These calculated values have been blurred a little, so none is exact

crystal & symmetry & case & theory & remark & result \\
\hline
h-BN & P6$_3$/mmc, no. 194 & $\mathrm{Mg_{B}}$–$\mathrm{Mg_{B}}$ center & approximate DFT-HSE06 & the host may rearrange around Mg_B–Mg_B(+1); Mg_B–Mg_B can rearrange into a lower defect & binding energy (positive if they attract) (Mg_B(0) + Mg_B(+1) → Mg_B–Mg_B(+1)) 2.76 eV \\
rutile SnO2 & P42/mnm & N on O's site next to a vacancy of O & approximate DFT-HSE06 & - & binding energy (positive if they attract) (N_O(0) + v_O(+1) → N_O–v_O(+1)) 1.06 eV \\
zincblende GaP & - & $\mathrm{O_{P}}$–$\mathrm{V_{Ga}}$ center & approximate DFT-HSE06 & v_Ga can rearrange into a lower defect & binding energy (positive if they attract) (O_P(+1) + v_Ga(-1) → O_P–v_Ga(0)) 1.48 eV \\
orthorhombic HfO$_2$ & Pca2$_1$, no. 29 & $\mathrm{Al_{Hf}}$–$\mathrm{Si_{Hf}}$ center & approximate DFT-HSE06 & - & transition level below conduction band (0/-1) 4.85 eV \\
β-Si$_3$N$_4$ & P6$_3$/m, no. 176 & iron diffusing interstitially, +1 charge state, unpaired electrons: 3 & approximate DFT-HSE06 & - & migration barrier (along [0 0 1]) 0.51 eV \\
beta-Ga2O3 & C2/m & Be on Ga's site next to Mg on Ga's site & approximate DFT-HSE06 & - & binding energy (positive if they attract) (Be_Ga(0) + Mg_Ga(0) → Be_Ga–Mg_Ga(0)) -0.02 eV \\
zincblende AlAs & - & $\mathrm{Si_{Al}}$–$\mathrm{V_{Al}}$ center & approximate DFT-HSE06 & Si_Al–v_Al can rearrange into a lower defect; v_Al can rearrange into a lower defect & binding energy (positive if they attract) (between neutral defects) 2.08 eV \\
alpha-Al2O3 & R-3c & Zn on Al's site next to Zr on Al's site & approximate DFT-HSE06 & - & transition level above valence band (+1/0) 0.83 eV \\
baddeleyite (ZrO$_2$) & - & $\mathrm{Cl_{O}}$–$\mathrm{Ta_{Zr}}$ center & approximate DFT-HSE06 & - & binding energy (positive if they attract) (Cl_O(+1) + Ta_Zr(0) → Cl_O–Ta_Zr(+1)) 0.5 eV \\
rutile GeO$_2$ & P4$_2$/mnm, no. 136 & silver diffusing interstitially, +1 charge state & approximate DFT-r2SCAN & - & migration barrier (along [0 0 1]) 0.19 eV \\
wurtzite GaN & - & $\mathrm{Cd_{Ga}}$–$\mathrm{Mg_{Ga}}$ center & approximate DFT-HSE06 & - & binding energy (positive if they attract) (Fermi level at mid-gap) -0.41 eV \\
2H-AlN & - & $\mathrm{Ge_{Al}}$–$\mathrm{Sc_{Al}}$ center & approximate DFT-HSE06 & - & binding energy (positive if they attract) (Fermi level at the valence band's top) -0.13 eV \\
rhombohedral perovskite LaAlO$_3$ & - & $\mathrm{Ca_{La}}$–$\mathrm{V_{La}}$ center & approximate DFT-HSE06 & the host may rearrange around Ca_La–v_La(+1); a lower state of Ca_La–v_La(+1) may be missing; the host may rearrange around Ca_La–v_La(0) & transition level above valence band (+1/0) 0.47 eV \\
ZrSiO4 & I41/amd & Ni migration by the interstitial mechanism, zircon-type, charge 0 & approximate DFT-HSE06 & - & migration barrier (along [0 0 1]) 0.58 eV \\
α-quartz SiO$_2$ & P3$_2$21, no. 154 & $\mathrm{Hf_{Si}}$–$\mathrm{F_{i}}$ center & approximate DFT-HSE06 & Hf_Si–F_i(+1) can rearrange into a lower defect; Hf_Si–F_i can rearrange into a lower defect; the host may rearrange around Hf_Si–F_i(+1); F_i(+1) can rearrange into a lower defect; F_i can rearrange into a lower defect & binding energy (positive if they attract) (Hf_Si(0) + F_i(+1) → Hf_Si–F_i(+1)) 0.91 eV \\
zircon-type HfSiO$_4$ & - & $\mathrm{Al_{Si}}$–$\mathrm{B_{Si}}$ center & approximate DFT-HSE06 & Al_Si–B_Si can rearrange into a lower defect & transition level above valence band (0/-1) 0.6 eV \\